Neural-network predictions for known or invented materials (not simulated directly).

At the ML-r²SCAN level, BaSrZn2Si2 (space group P-3m1) shows a formation energy per atom of -0.50 eV per atom.
According to ML-r²SCAN, BaTa2F11 (space group Ibam) has a formation energy per atom of -3.63 eV per atom.